{"formula": "C8H12CdCl2Br6O6", "sg": "P-1, No. 2", "xc": "ML-r2SCAN+rVV10 shifted to the HSE06 gap", "Abbe coefficient": 37}
{"formula": "Na3 P1 S4", "sg": "P-42_1c, No. 114", "xc": "ML-r2SCAN shifted to the HSE06 gap", "Abbe coefficient": 22}
{"formula": "I2 P4 S3", "sg": "P-1, No. 2", "xc": "ML-r2SCAN+rVV10 shifted to the HSE06 gap", "Abbe coefficient": 10}
{"formula": "P15H10KNS5", "sg": "P21", "xc": "ML-r2SCAN+rVV10 shifted to the HSE06 gap", "Abbe coefficient": 11}
{"formula": "Ag1 I6 K5", "sg": "C2/m, No. 12", "xc": "ML-r2SCAN shifted to the HSE06 gap with spin–orbit coupling", "Abbe coefficient": 25}
{"formula": "Co2MgMoN4", "sg": "Pmn21", "xc": "ML-r2SCAN shifted to the HSE06 gap", "Abbe coefficient": 7}
{"formula": "N2 Se2 Si1 Y2", "sg": "P-3m1, No. 164", "xc": "ML-r2SCAN shifted to the HSE06 gap", "Abbe coefficient": 16}
{"formula": "NaLaC4O8", "sg": "Cmcm", "xc": "ML-r2SCAN shifted to the HSE06 gap", "Abbe coefficient": 46}
{"formula": "Ac1 K1 O6 Se2", "sg": "R-3, No. 148", "xc": "ML-r2SCAN shifted to the HSE06 gap", "Abbe coefficient": 41}
{"formula": "Ga1 Li1 O4 Si1", "sg": "Pna2_1, No. 33", "xc": "ML-r2SCAN shifted to the HSE06 gap", "Abbe coefficient": 68}
{"formula": "Cu10 O20 Se2 Te3", "sg": "P2_1/c, No. 14", "xc": "ML-r2SCAN shifted to the HSE06 gap", "Abbe coefficient": 12}
{"formula": "Br4 Cs2 Pb1", "sg": "I4/mmm, No. 139", "xc": "ML-r2SCAN+rVV10 shifted to the HSE06 gap", "Abbe coefficient": 10}